Neural-network predictions for materials that may not exist

- monoclinic KGeH3 [P2_1/m]: ML-r2SCAN electron effective mass m* 0.56 m0
- Sb(01-12)/ZrSe2 monolayer junction: ML-r2SCAN+rVV10 with HSE06 band edges (remark: this method failed a lab check) electron injection barrier 0.23 eV
- monoclinic Na2NdAs3Se3 [C2]: ML-r2SCAN and r2SCAN+rVV10 ε_∞ 8.1
- orthorhombic Y3AuC3(1 0 0) [Pnma]: ML-r2SCAN work function Φ 3.08 eV
- 3C-SiC(100)–ErAs interface: ML-r2SCAN with HSE06 band edges (remark: this method failed a lab check; 4f levels left out) electron injection barrier 0.55 eV
- monoclinic MgTi2O4F2 [C2]: ML-r2SCAN shear modulus G 64 GPa
- 6H-SiC(000-1)–RuSb interface: ML-r2SCAN with HSE06 band edges (remark: this method failed a lab check) electron injection barrier 1.29 eV
- amorphous hafnium zinc silicon scandium oxide (Hf0.41Zn0.27Si0.22Sc0.1O1.68): ML-r2SCAN (remark: a learned potential made the glass) dielectric constant κ (static) 13.8
- Fm-3m Na2O(111) on P21 Te2O5(100): ML-r2SCAN+rVV10 with HSE06 band edges valence band step from Te2O5 to Na2O 1.64 eV
- cubic Bi3O4 [Fm-3m]: ML-r2SCAN+rVV10 shear modulus G 16.1 GPa
- orthorhombic MgBH5 [C222_1]: ML-r2SCAN bulk elastic modulus 31.9 GPa
- orthorhombic Y2O2(TeO3) [Aem2], (1 1 1) slab: ML-r2SCAN+rVV10 surface energy σ 0.91 J/m^2
- tetragonal TiRuAl(1 1 0) [I4mm]: an ML model of the study of adsorption in HSE06 (starting from r2SCAN's structures) HCOO adsorption energy (HSE06) -2.76 eV
- ZrTaNbON4 [Cmc21], (110) surface: ML-r2SCAN valence band maximum below the vacuum level 5.80 eV
- cubic Zr3N4(1 1 0) [I-43d], from the bulk band edges: ML-HSE06 valence band maximum below the vacuum level 3.34 eV
- SiGe (Ge content 62.5%)/Zn0.4375Cd0.3125Mg0.25S0.375Se0.625 heterostructure, (001) orientation, at the in-plane lattice constant of InP: ML-HSE06 + SOC (remark: this method failed a lab check) valence band step from Zn0.4375Cd0.3125Mg0.25S0.375Se0.625 to Si0.375Ge0.625 1.60 eV
- tetragonal Y4RhAg3 [P4/mmm]: ML-r2SCAN Drude plasma energy ħΩ_p 4.92 eV
- tetragonal Ru2Nb5 [I4/mmm]: ML-r2SCAN ΔE_f -0.21 eV/atom
- VN(100)/ZrNCl monolayer junction: ML-r2SCAN+rVV10 with HSE06 band edges (remark: this method failed a lab check) electron injection barrier 0.09 eV
- Ir(100)/HfSe2 monolayer junction: ML-r2SCAN+rVV10 with HSE06 band edges (remark: this method failed a lab check) electron injection barrier 0.46 eV
- monoclinic Ni7Sb3(2 0 -1) [C2/m]: ML-PBEsol surface energy σ 1.19 J/m^2
- MgGeSb2 [I-42d], Ge migration by the vacancy mechanism, charge: 2, path: the easiest: ML-HSE06 on a learned potential's paths diffusion energy barrier 1.01 eV
- hexagonal Sc20P9S12N3 [P-6], V_S: ML-HSE06 (remark: further charges may be stable) (0/-1) acceptor level above the valence band 1.00 eV
- monoclinic C11H22INO2 [P2_1]: ML-r2SCAN bulk elastic modulus 9.5 GPa
- cubic Li4TeS4 [F-43m]: ML-r2SCAN+rVV10 estimated band gap 1.80 eV
- orthorhombic Rb2Na2TiAg2S7 [Pmm2]: ML-r2SCAN electronic dielectric permittivity ε_el (r2SCAN meta-GGA) 4.72
- triclinic NiSc3O6 [P1]: ML-r2SCAN+U estimated band gap 0.91 eV
- amorphous silicon aluminum tin oxide (Si0.57Al0.35Sn0.08O1.825): ML-r2SCAN with HSE06's shift (remark: a learned potential made the glass; this method failed a lab check) estimated optical band gap (Tauc) 4.96 eV
- tetragonal ZnSiSb2 [I-42d], Zn_i diffusion, ion charge: 2, path: the easiest: ML-HSE06 on a learned potential's paths diffusion energy barrier 0.34 eV
- trigonal MgHf2P3 [P-3m1]: ML-r2SCAN ΔE_f -1.21 eV/atom
- In(001) (I4/mmm)/B6P(0001) (R-3m) interface, lattice match 3: ML-r2SCAN+rVV10 (remark: this method failed a lab check) interfacial work of separation 2.17 J/m^2
- hexagonal Mg4RhPdGe2 [P-6m2]: ML-r2SCAN Drude plasma energy ħΩ_p 4.79 eV